Estimated by a model fitted to DFT

ML-predicted HSE06 predicts that Mo at a C site paired with a N_i interstitial in 4H-SiC (remark: shallow levels aren't counted) has a transition level for 0/-1 relative to the VBM of 2.63 eV.
estimated HSE06 gives a missing gallium atom beside lithium on the gallium site in beta-Ga2O3 in C2/m (remark: shallow levels aren't counted) a ε(+2/+1) referenced to the valence band edge of 0.76 eV.
estimated HSE06 gives Sr at a Si site next to a Fe interstitial in silicon (remark: shallow levels aren't counted) a ε(+1/0) above the valence band maximum of 0.56 eV.
estimated HSE06 predicts that the first-neighbour pair formed by the Te-on-N substitution and one Ag atom in place of a host Si atom in orthorhombic Si2N2O (remark: shallow levels aren't counted) has a transition level above valence band (+2/+1) of 0.48 eV.
ML-predicted HSE06 predicts that one Sn atom in place of a host Si atom with a single Na atom replacing Si as its nearest neighbour in zircon, ZrSiO4 (remark: shallow levels aren't counted) has a +2/+1 thermodynamic level (from VBM) of 0.23 eV.
estimated HSE06 predicts that an In atom occupying a Hf site next to Se substituting for O in ferroelectric orthorhombic HfO2 (remark: shallow levels aren't counted) has a +7/+5 ionization level above the VBM of 0.53 eV.
ML-predicted HSE06 gives La on Ge's site next to Nb on Ge's site in quartz-type GeO2 (remark: shallow levels aren't counted) a transition level above valence band (+2/+1) of 0.86 eV.
ML-HSE06 gives Ge at a Mg site paired with La substituting for Mg in rock-salt MgO (remark: shallow levels aren't counted) a transition level above valence band (-1/-2) of 6.52 eV.